Surrogate-model predictions:

[ML-r²SCAN+rVV10] Pd(111) on AlN(10−10) (wurtzite structure) (remark: this method failed a lab check): W_sep = 2.64 J/m^2
[ML-r²SCAN+rVV10] Pd(001) on Ta2C(01−11) (anti-CdI2 structure) (remark: this method failed a lab check): W_sep = 4.57 J/m^2
[ML-r²SCAN+rVV10] Cr(110)/TiAl-terminated Ti3AlC(111) (antiperovskite structure) interface (remark: this method failed a lab check): W_sep = 4.61 J/m^2
[ML-r²SCAN+rVV10] Pd(001)/C-terminated W2C(110) (ζ-Fe2N structure) interface (remark: this method failed a lab check): W_sep = 3.61 J/m^2
[ML-r²SCAN+rVV10] Cu(001)/YF3(010) (β-YF3 structure) interface (remark: this method failed a lab check): W_sep = 0.42 J/m^2
[ML-r²SCAN+rVV10] Cu(111)/Li3PO4(010) (lithiophosphate structure) interface (remark: this method failed a lab check): W_sep = 0.58 J/m^2
[ML-r²SCAN+rVV10] Al(001)/LaInO3(010) (orthorhombic perovskite structure) interface (remark: this method failed a lab check): W_sep = 2.63 J/m^2
[ML-r²SCAN+rVV10] Ce(001)/Sc2O3(110) (bixbyite structure) interface (remark: this method failed a lab check): W_sep = 1.53 J/m^2
[ML-r²SCAN+rVV10] Co(0001) on CaMoO4(001) (scheelite structure) (remark: this method failed a lab check): W_sep = 0.88 J/m^2
[ML-r²SCAN+rVV10] Rh(001)/Al-terminated Ti3AlC2(0001) (312 MAX structure) interface (remark: this method failed a lab check): W_sep = 5.33 J/m^2
[ML-r²SCAN+rVV10] RuAl(110)/V-terminated V2AlC(0001) (211 MAX structure) interface (remark: this method failed a lab check): W_sep = 5.34 J/m^2
[ML-r²SCAN+rVV10] Mo(110)/Al-terminated V2AlC(0001) (211 MAX structure) interface (remark: this method failed a lab check): W_sep = 4.54 J/m^2
[ML-r²SCAN+rVV10] Ti(0001)/NbN(110) (rock salt structure) interface (remark: this method failed a lab check): W_sep = 4.89 J/m^2
[ML-r²SCAN+rVV10] AgMg(110) on TeO2(101) (paratellurite structure) (remark: this method failed a lab check): W_sep = 1.59 J/m^2
[ML-r²SCAN+rVV10] Rh(111) on TiSi2(001) (C54 structure) (remark: this method failed a lab check): W_sep = 5.18 J/m^2
[ML-r²SCAN+rVV10] Rh(111) on W2B(101) (CuAl2 structure) (remark: this method failed a lab check): W_sep = 5.51 J/m^2